Surrogate-model predictions

{"compound": "Im-3m V(110) on R-3m KLaO2(0001)", "method": "ML-estimated r2SCAN+rVV10", "remark": "this method failed a lab check: work of separation", "ideal work of separation (W_sep) [J m⁻²]": 0.43}
{"compound": "MoP (10-11) [P-6m2]/SrGa4 (101) [I4/mmm]", "method": "ML-estimated r2SCAN+rVV10", "ideal work of separation (W_sep) [J m⁻²]": 2.82}